Learned estimates of DFT results for possibly hypothetical materials (not calculations):

Task: estimate the ML-r2SCAN+D3 result for Se0.73Sb0.22Ge0.05 glass (remark: a learned potential made the glass).
Answer: form. energy -0.1 eV per atom

Q: What does ML-r²SCAN give for amorphous Te80Ta20 oxide (remark: a learned potential made the glass)?
A: The form. energy is -1.7 eV per atom.

Q: What does ML-r2SCAN+D3 give for Te0.54Se0.23Si0.13Sb0.1 glass (remark: a learned potential made the glass)?
A: The form. energy is -0.1 eV per atom.

Task: estimate the ML-r²SCAN result for silicon scandium oxynitride glass (Si0.91Sc0.09O1.039N0.61) (remark: a learned potential made the glass).
Answer: form. energy -2.2 eV per atom

Q: What does ML-r²SCAN give for silicon aluminum oxynitride glass (Si0.58Al0.42O0.914N0.584) (remark: a learned potential made the glass)?
A: The form. energy is -2.2 eV per atom.

Q: What does ML-r²SCAN give for amorphous Al75Si17La8 oxide (remark: a learned potential made the glass)?
A: The form. energy is -3.2 eV per atom.

Task: estimate the ML-r²SCAN result for Y0.5Si0.5O1.75 glass (remark: a learned potential made the glass).
Answer: form. energy -3.4 eV per atom

Q: What does ML-r²SCAN give for amorphous Si58Ti34Ta8 oxynitride with 12% N (remark: a learned potential made the glass)?
A: The form. energy is -2.7 eV per atom.

Task: estimate the ML-r²SCAN result for aluminum silicon oxynitride glass (Al0.61Si0.39O0.956N0.493) (remark: a learned potential made the glass).
Answer: form. energy -2.3 eV per atom

Q: What does ML-r2SCAN+D3 give for Se0.65Sb0.13Si0.12Ge0.1 glass (remark: a learned potential made the glass)?
A: The form. energy is -0.3 eV per atom.

Task: estimate the ML-r2SCAN+D3 result for S0.55Se0.25Si0.2 glass (remark: a learned potential made the glass).
Answer: form. energy -0.3 eV per atom

Task: estimate the ML-r²SCAN result for Si0.52La0.42Al0.06O1.76 glass (remark: a learned potential made the glass).
Answer: form. energy -3.3 eV per atom

Q: What does ML-r2SCAN+D3 give for amorphous Ge22Sb38Te40 (remark: a learned potential made the glass)?
A: The form. energy is 0.0 eV per atom.

Q: What does ML-r2SCAN+D3 give for amorphous As25Si22Ge10Se33S10 (remark: a learned potential made the glass)?
A: The form. energy is -0.2 eV per atom.

Task: estimate the ML-r²SCAN result for Ti0.48Sr0.34Si0.18O1.66 glass (remark: a learned potential made the glass).
Answer: form. energy -3.2 eV per atom

Q: What does ML-r²SCAN give for amorphous Si48Ta36Y16 oxynitride with 40% N (remark: a learned potential made the glass)?
A: The form. energy is -2.2 eV per atom.

Q: What does ML-r2SCAN+D3 give for Te0.41Ge0.36Se0.23 glass (remark: a learned potential made the glass)?
A: The form. energy is 0.0 eV per atom.

Task: estimate the ML-r²SCAN result for Si0.78Al0.18Ta0.04O1.93 glass (remark: a learned potential made the glass).
Answer: form. energy -2.9 eV per atom

Q: What does ML-r²SCAN give for Mg0.47Si0.3Al0.23O1.42 glass (remark: a learned potential made the glass)?
A: The form. energy is -3.0 eV per atom.

Task: estimate the ML-r²SCAN result for silicon lanthanum yttrium oxynitride glass (Si0.47La0.46Y0.07O1.24N0.33) (remark: a learned potential made the glass).
Answer: form. energy -3.0 eV per atom

Q: What does ML-r²SCAN give for tellurium titanium oxynitride glass (Te0.91Ti0.09O1.381N0.413) (remark: a learned potential made the glass)?
A: The form. energy is -1.3 eV per atom.

Task: estimate the ML-r²SCAN result for amorphous Si39Mg31La30 oxide (remark: a learned potential made the glass).
Answer: form. energy -3.2 eV per atom

Task: estimate the ML-r2SCAN+D3 result for amorphous As8Sb6Se86 (remark: a learned potential made the glass).
Answer: form. energy 0.0 eV per atom

Task: estimate the ML-r²SCAN result for amorphous S44La43Al13 oxide (remark: a learned potential made the glass).
Answer: form. energy -3.0 eV per atom